Estimates, from a fitted model

Similarly, the ML-estimated fundamental band gap of Al2 Cu9 Fe3 Pt1 S16 is 0.76 eV.

RT ML-estimated cell parameter c of NiSb₁.₈Ta₀.₂O₆ (P-31m, #162): 9.24 Å

Under ambient conditions, Sr3La2Sb4O12 has an ML-estimated refractive index of 2.0.

The room-temperature ML-estimated thermal conductivity κ for Se3 Sr1 is approximately 0.95 W/(m K).

> what's the room-temperature ML-estimated Debye θ of P2 Si1 V4?
644 kelvin